Task: estimate the ML-r2SCAN with HSE06's shift result for a-SiMgON (30.7 at.% Si, 6.3 at.% Mg, 53.5 at.% O and 9.4 at.% N) (remark: a learned potential made the glass; this method failed a lab check).
Answer: estimated Tauc gap energy E_T 5.97 eV

Q: What does ML-r2SCAN+rVV10 with HSE06 band edges give for P63/mmc YCuO2(10-10) on R-3m Cs2O(0001)?
A: The valence band offset (film relative to the substrate) is -2.68 eV.

Task: estimate the ML-r2SCAN+rVV10 result for a-Ge-Se-Te (20 at.% Se and 11 at.% Te, balance Ge) (remark: a learned potential made the glass).
Answer: tensile modulus 48.8 GPa

Q: What does ML-HSE06 hybrid DFT give for Rb3Na2Sb5S30 (space group Pnnm)?
A: The estimated bandgap energy is 2.64 eV.